Surrogate-model predictions

The Si–Ti complex (Si_{O}–Ti_{Sn}) in rutile tin(IV) oxide was studied in ML-estimated hybrid DFT (HSE06) (remark: shallow levels aren't counted), where its transition level above valence band (0/-1) equals 2.67 eV.
The Al–Ga complex (Al_{In}–Ga_{Zn}) in indium gallium zinc oxide (space group #10) (ordered alloy phase) was studied in ML-predicted hybrid DFT (HSE06), where its binding energy (positive if they attract) (between neutral defects) equals 0.04 eV.
The Li–Nb complex (Li_{In}–Nb_{In}) in c-diindium trioxide was studied in surrogate hybrid DFT (HSE06) (remark: shallow levels aren't counted), where its transition level above valence band (+2/+1) equals 0.29 eV.
Within ML-predicted hybrid DFT (HSE06), the Mn–O complex (Mn_{B}–Oᵢ) in zinc blende boron nitride is found to have a binding energy (positive if they attract) (Fermi level at mid-gap) of 1.4 eV.
Within ML-estimated hybrid DFT (HSE06), the Sc–Co complex (Sc_{Al}–Coᵢ) in alpha-aluminum(III) oxide (remark: shallow levels aren't counted) is found to have a transition level above valence band (+3/+2) of 0.97 eV.
Cl migration by the vacancy mechanism in SiC (space group F-43m) (3C, on Si's site, paired with a vacancy of Si, charge -1) was studied in surrogate DFT (r2SCAN), where its migration barrier equals 4.66 eV.
Within surrogate hybrid DFT (HSE06), interstitial Cu next to interstitial K in rutile GeO2 (space group P42/mnm) is found to have a binding energy (positive if they attract) (between neutral defects) of 0.52 eV.
The Sn–Sr complex (Sn_{Ti}–Sr_{Ti}) in anatase titanium(IV) oxide was studied in ML-hybrid DFT (HSE06), where its binding energy (positive if they attract) (Fermi level at mid-gap) equals -0.03 eV.